# Approximate values from a learned model for materials that may not exist (not calculations)

Y-Ag-Zn compound YAgZn3 [Cmcm]; ML-r²SCAN; K0 84 GPa
zirconium nitride (ZrN) [Cmcm]; ML-r2SCAN+rVV10; K0 259 GPa
YCoW2O8 [P-1]; ML-r2SCAN+U; K0 136 GPa
Ba-Mg-Tl compound BaMg6Tl2 [P4/mmm]; ML-r²SCAN; K0 35 GPa